Neural-network predictions for possibly hypothetical materials (not first-principles results)

Calculations on cesium monosilicide (P42/nmc) with ML-r2SCAN+rVV10 shifted to the HSE06 gap yield an estimated onset above band gap of 0.15 eV.
Calculations on BaRa7TeSe10 (Aem2) with ML-r2SCAN+rVV10 shifted to the HSE06 gap yield an estimated onset above band gap of 0.13 eV.
Calculations on TiAgHgAuO4 (I-4m2) with ML-r2SCAN+U shifted to the HSE06 gap yield an estimated onset above band gap of 0.87 eV.
With ML-r2SCAN+rVV10 shifted to the HSE06 gap, we obtain for AgZn2GaSe4 (Pmn21) an estimated onset above band gap of 0.10 eV.
Calculations on RbMg3NpGa4Te11 (P21/c) with ML-r2SCAN+rVV10 shifted to the HSE06 gap yield an estimated onset above band gap of 0.18 eV.
Calculations on Cd2CuSb6F24 (P-1) with ML-r2SCAN+U shifted to the HSE06 gap yield an estimated onset above band gap of 0.63 eV.
Calculations on C13H16Br4O2 (P-1) with ML-r2SCAN+rVV10 shifted to the HSE06 gap yield an estimated onset above band gap of 0.07 eV.
With ML-r2SCAN shifted to the HSE06 gap, we obtain for Ba3Cu3(PO4)4 (P21/c) an estimated onset above band gap of 0.05 eV.
With ML-r2SCAN+rVV10 shifted to the HSE06 gap, we obtain for CdF6 (P-1) an estimated onset above band gap of 0.09 eV.
Calculations on SrHfV2O8 (C2/c) with ML-r2SCAN shifted to the HSE06 gap yield an estimated onset above band gap of 0.17 eV.
With ML-r2SCAN+rVV10 shifted to the HSE06 gap, we obtain for Sc2GeSe2Te2 (P2) an estimated onset above band gap of 0.42 eV.
With ML-r2SCAN+U shifted to the HSE06 gap, we obtain for Cu2Ag3H6F9 (P1) an estimated onset above band gap of 0.10 eV.
Calculations on AcSF (P-6m2) with ML-r2SCAN+rVV10 shifted to the HSE06 gap yield an estimated onset above band gap of 0.17 eV.
With ML-r2SCAN shifted to the HSE06 gap, we obtain for CeGdZn2P2O2 (P4mm) an estimated onset above band gap of 0.38 eV.
With ML-r2SCAN+rVV10 shifted to the HSE06 gap, we obtain for KNaSe (Pnma) an estimated onset above band gap of 0.06 eV.
With ML-r2SCAN shifted to the HSE06 gap, we obtain for FrLi4TlSb2 (Fm-3m) an estimated onset above band gap of 0.37 eV.
With ML-r2SCAN+rVV10 shifted to the HSE06 gap, we obtain for Ag3NbTe2S2 (Cmm2) an estimated onset above band gap of 0.65 eV.
With ML-r2SCAN+rVV10 shifted to the HSE06 gap, we obtain for C10H8N4O14SYb2 (C2/c) an estimated onset above band gap of 0.03 eV.
With ML-r2SCAN+rVV10 shifted to the HSE06 gap, we obtain for Tl(NH3)2Br (C2/c) an estimated onset above band gap of 0.13 eV.
With ML-r2SCAN shifted to the HSE06 gap, we obtain for BaYF6 (P-1) an estimated onset above band gap of 0.01 eV.
With ML-r2SCAN+rVV10 shifted to the HSE06 gap, we obtain for SnGe3O4 (Pmn21) an estimated onset above band gap of 0.34 eV.
With ML-r2SCAN+U shifted to the HSE06 gap, we obtain for AlVWO6 (P42nm) an estimated onset above band gap of 0.13 eV.
With ML-r2SCAN+rVV10 shifted to the HSE06 gap, we obtain for Li2PbSrCl6 (R3) an estimated onset above band gap of 0.09 eV.
Calculations on RbKMnCl4 (P21/m) with ML-r2SCAN+U+rVV10 shifted to the HSE06 gap yield an estimated onset above band gap of 0.27 eV.